Estimated by a model fitted to DFT

We ran ML-r²SCAN+rVV10 on a film of P6/mmm NbAu<sub>2</sub>(10-11) on P6<sub>3</sub>/mmc K<sub>3</sub>Bi(10-10) (remark: this method failed a lab check: work of separation) and found that its work of separation is 1.08 J m-2.